Estimates, from a fitted model

Columns: ML-estimated nanoindentation hardness [gigapascals]; ML-estimated Debye temperature [kelvins]; ML-estimated highest phonon frequency ω_max [cm-1]; ML-estimated volume modulus [GPa]; ML-estimated volume per atom [Å³]
ScNbZr: 2.20 256 224 88 21.9
Zr5B6: 20.8 661 689 188 12.65
Ho7Co6Al23: 6.5 440 377 102 17.16
CrRuNiGe: 5.6 322 255 199 12.66
NdFe4Ga3O12: 11.3 550 726 200 10.60
Nb2NiS4: 4.83 356 411 96 16.94
NdGe2C2: 5.7 367 963 101 15.77
AsAuSe: 2.49 176 264 38.4 22.6
GdCrRh4: 4.69 296 283 173 15.93
Mo2PdN2: 10.4 461 729 283 11.26
W2Cl: 4.86 237 328 106 17.77
Ni3Co5 [I4/mcm, no. 140]: 1.61 451 281 187 11.07
OMo3: 8.9 382 476 273 13.30
I4Ru: 1.17 118 229 14.9 35.3
V2Be17: 12.6 1024 836 129 8.63
HoGaS: 3.43 290 288 80 20.6
CsSnAsS5: 1.06 185 432 17.4 28.5
Ti0.86V0.14C: 31.7 910 702 247 10.24
Cs2FeS2: 1.14 157 370 20.8 32.4
Yb5Ga2O6 [Pbam, no. 55]: 6.4 332 491 113 14.66
Tb2In3Si2: 3.47 275 291 74 22.2
Sr2Ca2P2O: 4.17 362 410 61 23.5
FeIn2GeS6: 3.07 252 402 41.7 22.3
Sr0.6Ca0.4Ge3: 3.97 289 240 55 22.0